Estimates, from a fitted model

# ML-estimated Debye temperature [kelvins]; ML-estimated melting temperature [kelvin]; ML-estimated formation enthalpy [eV/atom]
CrPPt is 300 1424 -0.54
Eu3Si9Pd10Au is 270 1492 -0.77
Ca3Cu8La2P9Si3 is 390 1561 -0.73
CdPt is 230 1547 -0.38
sodium aluminum gallium silicide Na1.7Al0.98Ga0.014Si0.3 is 330 804 -0.10
molybdenum rhodium carbide Mo6Rh6C is 440 1893 -0.19
Zn0.85Mg0.15SiAsP is 380 1445 -0.35
Re3Ge6.68Ga0.32 is 430 1561 -0.05
LiFe2Co2P3O5 is 510 1351 -1.51
intermetallic RbPt is 130 1045 -0.11
AlB2BiO6 is 400 1217 -2.49
Ba0.42Ni4Sb7.72Pt4.28 is 240 1300 -0.44
Zr0.85Se0.15InAu2 is 160 1352 -0.54
tantalum iridium carbide TaIr2C2 is 310 2068 -0.18
Ir0.9Sb0.84Se0.3Te0.7 is 290 1687 -0.49
intermetallic BaAl9Ni2 is 430 1345 -0.38
cerium gold carbide Ce2Au3C5 is 240 1498 -0.09
iron cadmium nitride Fe3CdN is 390 1335 -0.03
YMgAsO0.95F0.05 is 390 2056 -2.32
barium ruthenium silicide BaRuSi3 is 350 1537 -0.51
manganese chromium iron arsenide MnCrFeAs2 (space group No. 139) is 300 1269 -0.28
intermetallic In0.9Pb0.1 is 110 415 -0.05
CBr is 170 574 0.10
intermetallic YbAg5Ir is 210 1215 -0.10
LaS2As2 is 270 1406 -1.34
Ho3In2Fe6O15 is 440 1804 -2.36
Ge2La3 is 220 1685 -0.85
RbPN2 is 450 1401 -0.82
YTe7Fe5 is 210 1273 -0.41
bismuth antimonide is 150 687 -0.03
intermetallic Pd0.68Rh0.32 is 350 1816 0.04
lithium nickel oxide Li6NiO4 is 710 1528 -1.89